crystal & theory & remark & Young's modulus [GPa] \\
\hline
a-Fe₃₁Co₂₆La₈B₃₅ (at.%) & ML-r²SCAN & a learned potential made the glass; the modulus is about 15% above a fully relaxed glass's & 154 \\
non-crystalline (ZnO)₀.₆₅₅(In₂O₃)₀.₁₇(GeO₂)₀.₀₉₄(SiO₂)₀.₀₈₂ & ML-r2SCAN+rVV10 & a learned potential made the glass & 94 \\
non-crystalline Zr₀.₇₄Si₀.₂₆O₀.₆₂N₀.₉₂ & ML-r2SCAN+rVV10 & a learned potential made the glass & 151 \\
non-crystalline (SnO₂)₀.₅₄(Al₂O₃)₀.₂₄₈(Ga₂O₃)₀.₂₁₂ & ML-r2SCAN+rVV10 & a learned potential made the glass & 140 \\
non-crystalline (TeO₂)₀.₈₃₇(La₂O₃)₀.₁₆₃ & ML-r2SCAN+rVV10 & a learned potential made the glass & 44 \\
non-crystalline (SnO₂)₀.₇₅(ZrO₂)₀.₂₁(BaO)₀.₀₄ & ML-r2SCAN+rVV10 & a learned potential made the glass & 123 \\
non-crystalline (Nb₂O₅)₀.₆₉₈(SnO₂)₀.₂₇₆(Ta₂O₅)₀.₀₂₆ & ML-r2SCAN+rVV10 & a learned potential made the glass & 72 \\
non-crystalline (Nb₂O₅)₀.₅₀₄(HfO₂)₀.₄(Ta₂O₅)₀.₀₉₆ & ML-r2SCAN+rVV10 & a learned potential made the glass & 82 \\
non-crystalline Si₅₄C₄₆ (mass density 2.056 g cm⁻³) & ML-r2SCAN+rVV10 & a learned potential made the glass & 128 \\
non-crystalline (SiO₂)₀.₇₂₁(MgO)₀.₁₈₆(Al₂O₃)₀.₀₅₅(Y₂O₃)₀.₀₃₈ & ML-r2SCAN+rVV10 & a learned potential made the glass & 81 \\
non-crystalline Ti₀.₅₆P₀.₃₄Si₀.₁O₁.₉₂N₀.₁₇ & ML-r2SCAN+rVV10 & a learned potential made the glass & 87 \\
a-Ti₆₈Cu₄Si₂₈ (at.%) & ML-r²SCAN & a learned potential made the glass; the modulus is about 15% above a fully relaxed glass's & 141 \\